Estimated by a model fitted to DFT

We ran estimated HSE06 on one Co atom in an interstitial position as a nearest neighbour of Ta on the Ti sublattice in rutile TiO2 (remark: shallow levels aren't counted) and found that its charge transition level (+3/+2) below the conduction band minimum is 1.18 eV.

When a complex of substitutional Zn on the W site and a single N atom replacing S at nearest-neighbour separation in bulk 2H-WS2 is calculated with ML-HSE06 (remark: shallow levels aren't counted), the ε(-2/-3) measured down from the conduction band edge is 0.26 eV.

We ran ML-predicted HSE06 on an interstitial Be atom and the Ta-on-Ga substitution on neighbouring sites in β-Ga2O3 (remark: shallow levels aren't counted) and found that its +4/+3 thermodynamic level below the CBM is 1.4 eV.

We ran ML-HSE06 on substitutional Ca on the In site and one Al atom in place of a host In atom side by side in bixbyite In2O3 (remark: shallow levels aren't counted) and found that its distance of the 0/-1 level below the conduction band is 1.61 eV.

We ran ML-estimated HSE06 on Cd on Hf's site next to interstitial Na in monoclinic HfO2 in P21/c (remark: shallow levels aren't counted) and found that its charge transition level (+1/0) below the conduction band minimum is 4.87 eV.

We ran ML-estimated HSE06 on In on Ga's site next to interstitial N in zinc-blende GaAs (remark: shallow levels aren't counted) and found that its energy of the 0/-1 transition below the conduction band bottom is 0.61 eV.

We ran ML-HSE06 on a complex of Zr at an Al site and a Be atom at an interstitial site in rhombohedral LaAlO3 (remark: shallow levels aren't counted) and found that its energy of the +3/+1 transition below the conduction band bottom is 0.97 eV.

When Cd on Ge's site next to Mg on Ge's site in quartz-type GeO2 is calculated with ML-HSE06 (remark: shallow levels aren't counted), the 0/-1 transition level relative to the CBM (downward) is 3.14 eV.

We ran ML-predicted HSE06 on the first-neighbour pair formed by the S_C substitutional defect and one Cu atom in an interstitial position in diamond (remark: shallow levels aren't counted) and found that its CBM-referenced depth of ε(+1/0) is 1.69 eV.

We ran ML-estimated HSE06 on P substituting for Zr next to a vacant Zr site in monoclinic ZrO2 in P21/c (remark: shallow levels aren't counted) and found that its +1/0 level below the conduction band minimum is 3.57 eV.

When an extra, interstitial O atom beside Mo substituting for Al in zinc-blende AlAs is calculated with ML-estimated HSE06 (remark: shallow levels aren't counted), the transition level below conduction band (+1/0) is 0.91 eV.

We ran estimated HSE06 on Mg replacing a Ga atom next to Si at an O site in crystalline InGaZnO4, with Ga and Zn ordered in rows (remark: shallow levels aren't counted) and found that its -1/-2 transition level relative to the CBM (downward) is 0.07 eV.

We ran ML-predicted HSE06 on a nearest-neighbor pair of interstitial sodium and a Zr_Al substitution in wurtzite AlN (remark: shallow levels aren't counted) and found that its CBM-referenced depth of ε(+1/0) is 1.15 eV.

We ran estimated HSE06 on a complex of the O vacancy and Zn at a site normally held by Zr at nearest-neighbour separation in Hf0.5Zr0.5O2 in hafnia's polar orthorhombic form, with Hf and Zr in alternate (001) planes (remark: shallow levels aren't counted) and found that its +2/0 level below the conduction band minimum is 4.64 eV.